Predictions of a model fitted to DFT for materials that may not exist.

Calculations on monolayer α-In2Se3 (octahedral In down) on TaS2 with ML-r2SCAN+rVV10 with HSE06 band edges (remark: this method failed a lab check) yield an electron barrier of 0.65 eV.

With ML-r2SCAN+rVV10 with HSE06 band edges, we obtain for the monolayer PtS2/TaC(100) interface (remark: this method failed a lab check) an electron barrier of 0.75 eV.

Calculations on Ba hopping between interstitial positions in Bi2Cd2Ra3Ba5O13 (I4/mmm) (ion charge: 2, path: the easiest) with ML-HSE06 on a learned potential's paths yield a migration barrier of 0.73 eV.

With ML-r2SCAN, we obtain for WAl2O6 (P-31m) an electronic permittivity by r2SCAN of 4.89.

Calculations on an amorphous SiO2/HfO2 stack with an oxide layer whose cations are 50% aluminum and 50% tellurium with ML-r2SCAN (remark: a learned potential made the glass; this method failed a lab check; the HfO2 is largely crystalline) yield a threshold shift of -0.374 V.

Calculations on In5Fe2V (I4/mmm) with ML-r2SCAN yield a predicted band gap of 0.00 eV.

With ML-r2SCANh, we obtain for KB3CN2 (Cmcm) an electronic permittivity of 5.13.

Calculations on YRbSe2 (P63/mmc) with ML-HSE06 yield a predicted band gap of 2.86 eV.

Calculations on Ge and Si on each other's sites in Ru2GeSi (P21/m) (charge: 0) with ML-r2SCAN yield an energy to exchange two nearby atoms of 0.01 eV.

With ML-r2SCAN, we obtain for the (30-1) face of Y12As3PO28 (C2/m) a surface energy of 1.00 J/m².

With ML-r2SCAN, we obtain for Bi3Cd2Cl (C2/c) a mean electron effective mass of 0.200 electron masses.

Calculations on HfSiO4 with a Cr overlayer with ML-r2SCAN (remark: a learned potential made the glass; this method failed a lab check) yield an effective work function of 4.20 eV.